Machine-learning estimates, not calculations

[ML-estimated r2SCAN] CdTe, interstitially diffusing Co [0], zinc-blende: migration energy = 0.34 eV
[surrogate DFT-r2SCAN] SiC (No. 186), vacancy-mediated vanadium diffusion on the C sublattice, 4H, charge state 0: migration barrier = 4.63 eV